Rough figures, taken from calculations and perturbed at random

Within approximate HSE06, Lu on Hf's site next to Ti on Hf's site in monoclinic HfO2 (P21/c) is found to have a charge-state transition level (1+/2+) referenced to the VBM of 0.17 eV.
C_i-Ge_Si in 4H-SiC was studied in approximate HSE06, where its charge-state transition level (0/1+) referenced to the VBM equals 1.44 eV.
Within approximate HSE06, Sr_La-N_O in rhombohedral LaAlO3 is found to have a charge-state transition level (2+/3+) referenced to the VBM of 0.21 eV.
Within approximate HSE06, Y_Hf-Mg_Hf in ordered Hf0.5Zr0.5O2 (Pc) (ordered arrangement of the alloy atoms) (remark: Mg_Hf–Y_Hf(-3) can rearrange into a lower defect; Mg_Hf–Y_Hf can rearrange into a lower defect) is found to have a charge-state transition level (3-/1-) referenced to the VBM of 1.44 eV.
Within approximate HSE06, O_N-B_N in h-BN (P63/mmc) is found to have a charge-state transition level (0/1+) referenced to the VBM of 2.12 eV.
Within approximate HSE06, C on Ga's site next to C on Ga's site in wurtzite GaN (P63mc) is found to have a charge-state transition level (2+/3+) referenced to the VBM of 0.15 eV.
N_O-Hf_Zr in monoclinic ZrO2 was studied in approximate HSE06 (remark: Hf_Zr–N_O(+5) may not be converged), where its charge-state transition level (4+/5+) referenced to the VBM equals 0.76 eV.
S_Si-C_Si in Si-I was studied in approximate HSE06, where its charge-state transition level (0/1+) referenced to the VBM equals 0.11 eV.
Ti_Ga-Ge_Ga in beta-Ga2O3 (C2/m) was studied in approximate HSE06, where its charge-state transition level (1+/2+) referenced to the VBM equals 2.97 eV.
Within approximate HSE06, C on Al's site next to Ge on Al's site in α-Al2O3 (R-3c) (remark: C_Al–Ge_Al(-3) has rearranged away from the named sites; the host may rearrange around C_Al–Ge_Al(-3); C_Al–Ge_Al(-4) can rearrange into a lower defect; C_Al–Ge_Al(-4) has rearranged away from the named sites; the host may rearrange around C_Al–Ge_Al(-4); C_Al–Ge_Al(-4) may not be converged) is found to have a charge-state transition level (4-/3-) referenced to the VBM of 6.52 eV.